Machine-learning estimates, not calculations

When SrPd2(100) on a Cu3TaSe4(100) substrate is calculated with estimated r2SCAN+rVV10 (remark: this method failed a lab check: work of separation), the ideal work of separation (W_sep) is 1.73 J m⁻².

We ran estimated r2SCAN+rVV10 on I41/a AgTcO4(101) on Pnma BiCuS2(001) and found that its ideal work of separation (W_sep) is 0.55 J m⁻².

When CrB4(001) on a Pd7Se2(100) substrate is calculated with estimated r2SCAN+rVV10, the ideal work of separation (W_sep) is 3.48 J m⁻².

When Rh(100) on a Sr2Si(001) substrate is calculated with estimated r2SCAN+rVV10 (remark: this method failed a lab check: work of separation), the ideal work of separation (W_sep) is 3.02 J m⁻².

We ran estimated r2SCAN+rVV10 on Cu2ZnGeTe4(001) on a Ba3In2O6(001) substrate and found that its ideal work of separation (W_sep) is 0.97 J m⁻².

When Ta5B6(010) on an Ag3Sn(100) substrate is calculated with estimated r2SCAN+rVV10, the ideal work of separation (W_sep) is 2.72 J m⁻².

When Hf(10-10) on an Au(100) substrate is calculated with estimated r2SCAN+rVV10, the ideal work of separation (W_sep) is 4.14 J m⁻².

When KBiS2(11-20) on a Cu2CdGeTe4(110) substrate is calculated with estimated r2SCAN+rVV10, the ideal work of separation (W_sep) is 0.71 J m⁻².

We ran estimated r2SCAN+rVV10 on P63/mmc Tm(0001) on F-43m BN(110) (remark: this method failed a lab check: work of separation) and found that its ideal work of separation (W_sep) is 2.35 J m⁻².

We ran estimated r2SCAN+rVV10 on Cd(0001) on a tetragonal MoO2(100) substrate and found that its ideal work of separation (W_sep) is 0.72 J m⁻².

When Al(111) deposited on HfSi(111) (FeB type) is calculated with estimated r2SCAN+rVV10 (remark: this method has passed no lab check, and failed one on pairs that react), the separation work is 2.25 J m⁻².

We ran estimated r2SCAN+rVV10 on Fm-3m InTe(110) on P21/m MoTe2(001) and found that its ideal work of separation (W_sep) is 0.38 J m⁻².

We ran estimated r2SCAN+rVV10 on TaN(10-10) (P-6m2) on a BaNb4O6(100) substrate and found that its ideal work of separation (W_sep) is 3.6 J m⁻².

We ran estimated r2SCAN+rVV10 on A15 W(100) on a Ti3InN(100) substrate and found that its ideal work of separation (W_sep) is 4.78 J m⁻².

When I4/mmm WSi2(110) on P6/mmm SrPd5(10-10) is calculated with estimated r2SCAN+rVV10, the ideal work of separation (W_sep) is 3.74 J m⁻².

We ran estimated r2SCAN+rVV10 on P63/mmc Zr(10-11) on P-6m2 WN(0001) and found that its ideal work of separation (W_sep) is 5.56 J m⁻².

We ran estimated r2SCAN+rVV10 on Imma BaAg2(011) on P42/mnm RuO2(100) and found that its ideal work of separation (W_sep) is 2.06 J m⁻².

When Ni3P(110) on a MgF2(100) substrate is calculated with estimated r2SCAN+rVV10 (remark: this method failed a lab check: work of separation), the ideal work of separation (W_sep) is 0.36 J m⁻².

We ran estimated r2SCAN+rVV10 on ZrC(100) on a CoSn(10-10) substrate and found that its ideal work of separation (W_sep) is 2.37 J m⁻².

We ran estimated r2SCAN+rVV10 on LaGaO3(100) on a WS2(0001) substrate and found that its ideal work of separation (W_sep) is 0.39 J m⁻².

When hexagonal CdS(10-10) on a Th3N4(01-15) substrate is calculated with estimated r2SCAN+rVV10, the ideal work of separation (W_sep) is 0.83 J m⁻².

When P-3m1 TiTe2(0001) on P-4m2 HgCdTe2(100) [zincblende (110)] is calculated with estimated r2SCAN+rVV10 (remark: this method failed a lab check: work of separation), the ideal work of separation (W_sep) is 0.22 J m⁻².

We ran estimated r2SCAN+rVV10 on AlTi4N3(0001) on a CaSO4(001) substrate (remark: this method failed a lab check: work of separation) and found that its ideal work of separation (W_sep) is 0.83 J m⁻².

We ran estimated r2SCAN+rVV10 on P6/mmm AlB2(0001) on Cmcm CaTi2O4(010) and found that its ideal work of separation (W_sep) is 2.58 J m⁻².